Estimates from a network trained on simulations for possibly hypothetical materials (not calculations).

We ran ML-r2SCAN meta-GGA on a Zr3Au/ZnTe(110) Schottky junction and found that its interface energy is 0.2 J/m². When a ZrIr3/AlGaN2(0001) Schottky junction is calculated with ML-r2SCAN meta-GGA, the interface energy is 1.5 J/m². We ran ML-r2SCAN meta-GGA on LaC2 on Si(001), with segregated Ge and found that its interface energy is 0.2 J/m². We ran ML-r2SCAN meta-GGA on a Hf2Ni/β-Ga2O3(010) Schottky junction and found that its interface energy is -2.8 J/m².